Surrogate-model predictions

When Pb(001) on KCl(001) (rock salt structure) is calculated with estimated r2SCAN+rVV10 (remark: this method failed a lab check: a work of adhesion's change between two substrates), the work of separation W_sep is 0.23 J m⁻².
When a film of Fddd TiGe2(111) on Ibam Ti6Ge5(011) is calculated with estimated r2SCAN+rVV10, the work of separation W_sep is 3.12 J m⁻².
We ran estimated r2SCAN+rVV10 on Pbcn FeAl3Si2(001) on P-31c Ti3O(0001) and found that its work of separation W_sep is 3.9 J m⁻².
We ran estimated r2SCAN+rVV10 on a film of P63mc ZnO(10-10) on R-3m MgCN2(01-12) and found that its work of separation W_sep is 1.5 J m⁻².
We ran estimated r2SCAN+rVV10 on a film of Fm-3m Na2S(111) on P-3m1 Mg3Sb2(0001) and found that its work of separation W_sep is 0.92 J m⁻².
We ran estimated r2SCAN+rVV10 on a film of Fm-3m Ir(100) on Cmcm CaTi2O4(001) and found that its work of separation W_sep is 2.76 J m⁻².
We ran estimated r2SCAN+rVV10 on Fm-3m Ca(110) on Fm-3m Li2S(110) (remark: this method failed a lab check: work of separation) and found that its work of separation W_sep is 0.83 J m⁻².
We ran estimated r2SCAN+rVV10 on a film of P-3m1 HfTe2(0001) on C2/m Y2Si2O7(110) (remark: this method failed a lab check: work of separation) and found that its work of separation W_sep is 0.41 J m⁻².
When a film of Fd-3m LaPt2(110) on P63/mmc AlTi4N3(0001) is calculated with estimated r2SCAN+rVV10, the work of separation W_sep is 4.05 J m⁻².
We ran estimated r2SCAN+rVV10 on a film of Fm-3m DyH2(111) on Imma BaAg2(112) and found that its work of separation W_sep is 1.13 J m⁻².
We ran estimated r2SCAN+rVV10 on a film of P6222 NbGe2(0001) on P63/mmc Ho(10-11) and found that its work of separation W_sep is 3.07 J m⁻².
We ran estimated r2SCAN+rVV10 on P-62m Pt2Ge(11-21) on P63/mmc Ti(0001) and found that its work of separation W_sep is 5.08 J m⁻².
We ran estimated r2SCAN+rVV10 on a film of C2/m Al2O3(100) on P2/c YTaO4(010) and found that its work of separation W_sep is 0.45 J m⁻².
We ran estimated r2SCAN+rVV10 on a film of P-3m1 MgAl2C2(10-11) on P63mc CdSe(10-10) and found that its work of separation W_sep is 0.67 J m⁻².
We ran estimated r2SCAN+rVV10 on a film of Pnma Ni2Si(001) on Pnma SnSe(100) (remark: this method failed a lab check: work of separation) and found that its work of separation W_sep is 1.34 J m⁻².
When a film of Fm-3m Co2MnSi(111) on Fddd BaAu2P4(011) is calculated with estimated r2SCAN+rVV10 (remark: this method failed a lab check: work of separation), the work of separation W_sep is 2.61 J m⁻².
We ran estimated r2SCAN+rVV10 on Im-3m W(110) on C2/c CaAl4O7(100) (remark: this method failed a lab check: work of separation) and found that its work of separation W_sep is 1.33 J m⁻².
When a film of Pm-3m YbIn(110) on Pbcn CaNb2O6(100) is calculated with estimated r2SCAN+rVV10 (remark: this method failed a lab check: work of separation), the work of separation W_sep is 1.75 J m⁻².
When a film of P6/mmm VB2(10-12) on P-3m1 TiSe2(0001) is calculated with estimated r2SCAN+rVV10, the work of separation W_sep is 1.49 J m⁻².
We ran estimated r2SCAN+rVV10 on Fm-3m Cu(111) on P-31m CdAs2O6(10-10) (remark: this method failed a lab check: work of separation) and found that its work of separation W_sep is 1.77 J m⁻².
When a film of Cmmm Ta5B6(111) on Fm-3m Cu(111) is calculated with estimated r2SCAN+rVV10, the work of separation W_sep is 3.46 J m⁻².
When R-3m Bi(0001) on Fd-3m PrPt2(100) is calculated with estimated r2SCAN+rVV10, the work of separation W_sep is 1.61 J m⁻².
We ran estimated r2SCAN+rVV10 on CuPd(110)/CaWO4(001) (remark: this method failed a lab check: a work of adhesion's change between two substrates) and found that its work of separation W_sep is 0.65 J m⁻².
We ran estimated r2SCAN+rVV10 on Pnma MoGe2(001) on P4/mcc TaTe4(100) and found that its work of separation W_sep is 1.51 J m⁻².
When a film of Pm-3m NdZn(100) on F-43m BN(110) is calculated with estimated r2SCAN+rVV10 (remark: this method failed a lab check: work of separation), the work of separation W_sep is 1.66 J m⁻².
When a film of I4/mmm Hf3Te2(001) on I-42d CaGeN2(001) is calculated with estimated r2SCAN+rVV10 (remark: this method failed a lab check: work of separation), the work of separation W_sep is 0.68 J m⁻².
When a film of Pm-3m LaZn(100) on I4/mcm Mo2B(001) is calculated with estimated r2SCAN+rVV10, the work of separation W_sep is 3.84 J m⁻².
We ran estimated r2SCAN+rVV10 on a film of Fm-3m Ag(111) on Fd-3m ZnCr2O4(111) (remark: this method failed a lab check: work of separation) and found that its work of separation W_sep is 1.05 J m⁻².
When a film of Pm-3m TmTl(111) on P-3m1 CaMg2Bi2(10-11) is calculated with estimated r2SCAN+rVV10 (remark: this method failed a lab check: work of separation), the work of separation W_sep is 1.14 J m⁻².
We ran estimated r2SCAN+rVV10 on P63/mmc Tc(10-10) on I-4 BAsO4(100) (remark: this method failed a lab check: work of separation) and found that its work of separation W_sep is 2.2 J m⁻².
We ran estimated r2SCAN+rVV10 on a film of P-4m2 AlInAs2(001) [zincblende (100)] on Cmcm Sr3Sn2O7(100) and found that its work of separation W_sep is 1.01 J m⁻².
We ran estimated r2SCAN+rVV10 on a film of Fm-3m TbAs(100) on Pa-3 PtP2(100) (remark: this method failed a lab check: work of separation) and found that its work of separation W_sep is 1.66 J m⁻².